# Learned estimates of DFT results for real and hypothetical materials

When PdH2Se4O14 (P2_1/c) is calculated with ML-r2SCAN+rVV10 shifted to the HSE06 gap, the Abbe value is 26.
When CaMn8Ga5Fe10Si (C2/m) is calculated with ML-r2SCAN, the 44 component of the elastic stiffness tensor in Voigt notation is 63 GPa.
We ran ML-r2SCAN on Pd6PtZn (I4_1/a) and found that its abs. cross section per particle volume (small sphere in water, 700–1350 nm) is 3.0 μm²/μm³.
We ran ML-r2SCAN+U shifted to the HSE06 gap on SrAl4B6O16 (P1) and found that its E_onset (direct absorption, α = 10/μm) is 8.7 eV.